Estimated by a model fitted to DFT

P63mc InN(10-10) on P42/mnm NiF2(100) by ML-r2SCAN+rVV10 => work of separation 0.97 J/m²